Approximate values: calculated results with some random noise added.

In the approximate r²SCAN description of Na in Ru at 800 K, the segregation energy at the most favorable site is -1.39 eV.
The value we adopt for the approximate r²SCAN segregation energy at the most favorable site of vanadium in Rh at 800 K is about -0.50 eV.
Modelling Pd alloyed with Mo (T = 500 K) with approximate r²SCAN, one finds that the segregation energy at the most favorable site is about -0.4 eV.
In approximate r²SCAN, the segregation energy at the most favorable site associated with Cd in Rh at 700 K is about -0.4 eV.
The approximate r²SCAN value of the segregation energy at the most favorable site for Mo alloyed with Hg (T = 650 K) is about -1.84 eV.
For the segregation energy at the most favorable site of Pd alloyed with Hf (T = 900 K), approximate r²SCAN yields about -0.2 eV.
Estimated segregation energy at the most favorable site for Cu alloyed with Pb (T = 700 K) (approximate r²SCAN): about -1.18 eV.
The approximate r²SCAN value of the segregation energy at the most favorable site for Ti alloyed with Pd (T = 600 K) is -0.4 eV.
Method: approximate r²SCAN; property: segregation energy at the most favorable site; structure: Al alloyed with Ge (T = 850 K); value: about -0.67 eV.
For Ag alloyed with Sr (T = 800 K), the segregation energy at the most favorable site expected from approximate r²SCAN is -0.96 eV.
In this work, the segregation energy at the most favorable site for Pt alloyed with Ni (T = 400 K) at the approximate r²SCAN level is -0.03 eV.
The table lists the approximate r²SCAN segregation energy at the most favorable site for Ti alloyed with Si (T = 400 K) as about -0.75 eV.
Modelling Ni alloyed with Nb (T = 900 K) with approximate r²SCAN, one finds that the segregation energy at the most favorable site is about -0.70 eV.
For Au alloyed with Ru (T = 750 K), we find the approximate r²SCAN segregation energy at the most favorable site to be 0.2 eV.
